Machine-learning estimates, not calculations

bcc Na(110) with an orthorhombic V6Si5(011) overlayer; ML-predicted r2SCAN+rVV10; work of separation 1.15 J/m²
hexagonal Nb4AlC3(0001) with a cubic TaN(100) overlayer; ML-predicted r2SCAN+rVV10; work of separation 3.65 J/m²
tetragonal Pd4S(001) with a cubic ScPd3(110) overlayer; ML-predicted r2SCAN+rVV10; work of separation 3.72 J/m²
tetragonal HfO2(001) with a rhombohedral BaGeF6(10-10) overlayer; ML-predicted r2SCAN+rVV10; work of separation 0.42 J/m²
L12 NbIr3(111) with a hexagonal Pd2Ge(11-21) overlayer; ML-predicted r2SCAN+rVV10; work of separation 3.79 J/m²
I41/amd WB(112) on Fm-3m Al(111); ML-predicted r2SCAN+rVV10; work of separation 2.98 J/m²
zircon-type CaCrO4(101) with a post-perovskite CaPtO3(010) overlayer; ML-predicted r2SCAN+rVV10; work of separation 2.04 J/m²
tetragonal Li2CN2(101) with a tetragonal LuPO4(110) overlayer; ML-predicted r2SCAN+rVV10; work of separation 0.72 J/m²
hcp Tl(10-11) with a hexagonal Co(0001) overlayer; ML-predicted r2SCAN+rVV10; work of separation 1.97 J/m²
hexagonal Nd(0001) with a cubic LaTe(100) overlayer; ML-predicted r2SCAN+rVV10; work of separation 1.14 J/m²
hexagonal MnAs(10-11) with a fcc Cu(111) overlayer; ML-predicted r2SCAN+rVV10; work of separation 2.19 J/m²
Fm-3m ScSe(100) on I4mm BaSrTi2O6(110) [perovskite (100)]; ML-predicted r2SCAN+rVV10 (remark: this method failed a lab check: work of separation); work of separation 2.16 J/m²
rock-salt NdS(100) with a tetragonal MnAl(001) overlayer; ML-predicted r2SCAN+rVV10; work of separation 2.06 J/m²
cubic Si(111) with a CsCl-type SmRh(110) overlayer; ML-predicted r2SCAN+rVV10 (remark: this method failed a lab check: work of separation); work of separation 2.89 J/m²
I41/amd Sn(110) on P21/m ZrTe3(10-1); ML-predicted r2SCAN+rVV10; work of separation 0.67 J/m²
orthorhombic TlF(100) with a HfO2(011) [Pbca] overlayer; ML-predicted r2SCAN+rVV10; work of separation 0.64 J/m²